ML estimates for possibly hypothetical materials (not simulated directly)

Calculations on glassy silicon aluminum oxide (Si0.71Al0.29O1.855) with ML-HSE06 hybrid DFT (remark: a learned potential made the glass) yield a predicted Eg (with band tails) of 5.96 eV.
Calculations on a (31-1) slab of Sr2Ce2C3 (#12) with ML-RPBE yield an energy of hydrogen adsorption with the revised Perdew–Burke–Ernzerhof (RPBE) functional of -0.78 eV.
With ML-r2SCAN meta-GGA, we obtain for YPd (Pm-3m) a ħω_p of 6.51 eV.
With ML-r2SCAN with hybrid band edges, we obtain for amorphous Mg1O0.73N0.18 on GaN (remark: a learned potential made the glass; this method failed a lab check) a conduction band offset (Mg1O0.73N0.18 relative to GaN) of 0.15 eV.
With ML-r2SCAN meta-GGA, we obtain for In4Mo3 (#166) a ħω_p of 3.48 eV.
With ML-r2SCAN meta-GGA, we obtain for bismuth titanate (#2) a total (electronic + ionic) dielectric constant of 72.
With ML-r2SCAN meta-GGA, we obtain for Tl2UO2F4 (C2/m) a ΔEf of -2.85 eV/atom.
With ML-r2SCAN+rVV10, we obtain for glassy Se-W-Te (32 at.% W and 17 at.% Te, balance Se) (remark: a learned potential made the glass) a tensile modulus of 39.4 GPa.